Estimates for ideal, clean interfaces

ML-predicted r2SCAN+rVV10 predicts that P-6m2 MoC(10-10) on Pm-3m BaSnO3(110) (remark: this method failed a lab check: work of separation) has a work of interfacial separation of 2.2 J/m².